Machine-learning estimates, not calculations

RbLuO₂(0001)/barium metasilicate (001) by ML-estimated r2SCAN+rVV10 -> work of separation per unit area 0.36 J/m²
I-42m Cu2CdSnTe4(101) on Fm-3m KF(100) by ML-estimated r2SCAN+rVV10 -> work of separation per unit area 0.2 J/m²
niobium diantimonide (201̄)/VRh₃(110) by ML-estimated r2SCAN+rVV10 -> work of separation per unit area 3.32 J/m²
Fm-3m ThP(100) on P4/mbm YB4(100) by ML-estimated r2SCAN+rVV10 -> work of separation per unit area 1.8 J/m²
Co₂FeAl(111)/iron(II) fluoride (110) by ML-estimated r2SCAN+rVV10 (remark: this method failed a lab check: work of separation) -> work of separation per unit area 1.06 J/m²
AuSn₄(001)/magnesium hydride (110) by ML-estimated r2SCAN+rVV10 (remark: this method failed a lab check: work of separation) -> work of separation per unit area 0.49 J/m²
P42/mnm ZnF2(100) on P212121 BeO2H2(001) by ML-estimated r2SCAN+rVV10 -> work of separation per unit area 0.92 J/m²
Fmmm Cs2P3(111) on P-3m1 SrMg2As2(10-11) by ML-estimated r2SCAN+rVV10 -> work of separation per unit area 0.37 J/m²
monoclinic gallium oxide (100)/Ba₂BiSbO₆(011̄2) by ML-estimated r2SCAN+rVV10 -> work of separation per unit area 1.1 J/m²
lutetium(101̄0)/bismuth oxytelluride (112) by ML-estimated r2SCAN+rVV10 (remark: this method failed a lab check: work of separation) -> work of separation per unit area 4.85 J/m²
hexagonal cobalt(0001)/tellurium(101̄0) by ML-estimated r2SCAN+rVV10 (remark: this method failed a lab check: work of separation) -> work of separation per unit area 2.01 J/m²
erbium antimonide (100)/Hf₃AlN(010) by ML-estimated r2SCAN+rVV10 -> work of separation per unit area 2.34 J/m²
tantalum dioxide (110)/bismuth oxyselenide (112) by ML-estimated r2SCAN+rVV10 (remark: this method failed a lab check: work of separation) -> work of separation per unit area 1.1 J/m²
Pm-3m ZrRu(100) on P63/mcm Mn5Ge3(10-10) by ML-estimated r2SCAN+rVV10 -> work of separation per unit area 3.83 J/m²
ditantalum boride (101)/tetrapalladium sulfide (110) by ML-estimated r2SCAN+rVV10 -> work of separation per unit area 5.2 J/m²
pentamolybdenum trisilicide (110)/copper gallium telluride (110) by ML-estimated r2SCAN+rVV10 (remark: this method failed a lab check: work of separation) -> work of separation per unit area 2.31 J/m²